1. NbMoMn3P5 (space group P3m1): ML-r2SCAN+rVV10 formation energy per atom -0.68 eV per atom
2. Cs10Si4Te3 (space group P1): ML-r2SCAN and r2SCAN+rVV10 ε(0) 8.8
3. CsTlSeO4 (space group I-4): ML-r2SCAN+rVV10 effective hole mass 4.2 m₀
4. ZnMoSiN4 (space group R-3): ML-r²SCAN estimated electronic band gap 2.11 eV
5. KNb(BO3)2 (space group R-3): ML-r²SCAN ε(0) 12.2
6. GeAs2Se5 (space group P1), point defect V_Se: ML-HSE (remark: further charges may be stable) (+/0) defect level above the top of the valence band 0.36 eV
7. c-BN (110)/ZrAl3 interface: ML-r²SCAN energy per unit interface area 3.34 J/m^2
8. Bi2MgSe4 (space group R-3m): ML-r²SCAN (remark: without LO-TO splitting) top zone-centre optical mode 245 1/cm